# Surrogate-model predictions for known or invented materials

ML-r2SCAN+rVV10 run on Al2Cl8Yb [I4_1/acd] finished: bulk modulus = 16.5 GPa
ML-r²SCAN run on Mn5Sb4 [P-6m2] finished: bulk modulus = 54 GPa
ML-r²SCAN run on Cd2In2Pd [I4/mmm] finished: bulk modulus = 68 GPa
ML-r²SCAN run on Nb2S2Sb [P2_1/m] finished: bulk modulus = 90 GPa
ML-r²SCAN run on Al7InLa2Ta4 [Cm] finished: bulk modulus = 113 GPa
ML-r²SCAN run on AgAs2RbTh [P3m1] finished: bulk modulus = 43.2 GPa
ML-r²SCAN run on Pb2MgWO6 [Fm-3m] finished: bulk modulus = 149 GPa
ML-r²SCAN run on ZnNi3Al4 [P4/mmm] finished: bulk modulus = 150 GPa
ML-r²SCAN run on Co9TcIr3Ru [P3m1] finished: bulk modulus = 251 GPa
ML-r2SCAN+rVV10 run on AgIn3Se5 [C222_1] finished: bulk modulus = 35.2 GPa
ML-r2SCAN+rVV10 run on BaSr7Ge8C8 [P321] finished: bulk modulus = 57 GPa
ML-r2SCAN+rVV10 run on Bi3O7S3Sb5Te2 [P6_3/m] finished: bulk modulus = 39.9 GPa
ML-r²SCAN run on O36Ru5ScSr24 [P-3] finished: bulk modulus = 103 GPa
ML-r²SCAN run on CFe6Al5 [C2/m] finished: bulk modulus = 133 GPa
ML-r2SCAN+rVV10 run on Ge3O9Sb2 [P6_3/m] finished: bulk modulus = 41.4 GPa
ML-r²SCAN run on CoFeP2 [P2_1/m] finished: bulk modulus = 205 GPa
ML-r2SCAN+rVV10 run on C7H17NO7S [P-1] finished: bulk modulus = 17.3 GPa
ML-r2SCAN+rVV10 run on AlIn2LiS2Sb2 [P-42_1m] finished: bulk modulus = 43.9 GPa
ML-r2SCAN+U run on Ba3Fe2O8Ti [P-3m1] finished: bulk modulus = 106 GPa
ML-r2SCAN+rVV10 run on BiMgNaS7Sc6 [Cmc2_1] finished: bulk modulus = 77 GPa
ML-r²SCAN run on Al4MoSe [Cmcm] finished: bulk modulus = 81 GPa
ML-r²SCAN run on LaNi14Rh3Zn3 [Pmm2] finished: bulk modulus = 178 GPa
ML-r²SCAN run on Ni3Ir [I4/mmm] finished: bulk modulus = 245 GPa
ML-r²SCAN run on Ga3NiRh4Sc7Sr2Zn [R3m] finished: bulk modulus = 72 GPa
ML-r2SCAN+rVV10 run on C6H6BrN5 [P2_1] finished: bulk modulus = 14.0 GPa
ML-r²SCAN run on CuMn2S4 [P2/m] finished: bulk modulus = 66 GPa
ML-r2SCAN+U run on Hf5O12Sr3 [Pm] finished: bulk modulus = 166 GPa
ML-r2SCAN+U run on GeO16Si3Zn8 [C222] finished: bulk modulus = 140 GPa
ML-r2SCAN+rVV10 run on PbInTe2 [R-3m] finished: bulk modulus = 46.1 GPa
ML-r²SCAN run on BaHgMgS3 [Ama2] finished: bulk modulus = 41.8 GPa
ML-r²SCAN run on ScRhIr2B2 [Cmmm] finished: bulk modulus = 265 GPa
ML-r²SCAN run on Al2B2Ni4U2Zn3 [Cmmm] finished: bulk modulus = 133 GPa